Within ML-r2SCAN+rVV10 with HSE06 band edges, a Rh-for-P substitution in SiP₂ [Pbam] (Δμ at the growth limit of lowest defect ΔHf) (remark: further charges may be stable) is found to have an E_f(q = -1, EF = E_VBM) of 3.34 eV.
Within ML-r2SCAN with HSE06 band edges, a N antisite on the Mg site in Mg₂InPN₄ [Pnnm] (Δμ at the growth limit of lowest defect ΔHf) (remark: further charges may be stable) is found to have an E_f(q = -1, EF = E_VBM) of 8.18 eV.
Within ML-r2SCAN with HSE06 band edges, the H interstitial in ordered Cd₀.₂₅Zn₀.₇₅Se [P4̄3m] (Δμ at the growth limit of lowest defect ΔHf) (remark: further charges may be stable) is found to have an E_f(q = -1, EF = E_VBM) of 3.90 eV.
A Pt-for-O substitution in Li₂W₂O₇ [P1̄] (Δμ at the growth limit of lowest defect ΔHf) was studied in ML-r2SCAN with HSE06 band edges (remark: further charges may be stable), where its E_f(q = -1, EF = E_VBM) equals 7.18 eV.
A Li-for-Zn substitution in Ag₂ZnGeS₄ [I4̄] (Δμ at the growth limit of lowest defect ΔHf) was studied in ML-r2SCAN with HSE06 band edges (remark: further charges may be stable), where its E_f(q = -1, EF = E_VBM) equals 1.08 eV.
Ni on Sc's site in ScNbO4 [Pnc2] (in the growth that favours it most) was studied in ML-r2SCAN with HSE06 band edges (remark: further charges may be stable), where its E_f(q = -1, EF = E_VBM) equals 2.93 eV.
Within ML-r2SCAN with HSE06 band edges, a P-for-Si substitution in wurtz-kesterite Cu₂ZnSiS₄ (Δμ at the growth limit of lowest defect ΔHf) (remark: further charges may be stable) is found to have an E_f(q = -1, EF = E_VBM) of 3.25 eV.
Within ML-r2SCAN with HSE06 band edges, the S self-interstitial in K₂Cu₂Pt₃S₈ [C2/m] (Δμ at the growth limit of lowest defect ΔHf) (remark: further charges may be stable) is found to have an E_f(q = -1, EF = E_VBM) of 2.97 eV.